* LiAlSiTe2Se2 in C2, no. 5: ML-r2SCAN+rVV10 mean electron mass 0.53 m_e